Estimates for ideal, clean interfaces

C2/m Pt3Si(110) on C2/m Nb6C5(11-1); surrogate r2SCAN+rVV10; work of separation per unit area: 3.67 J/m^2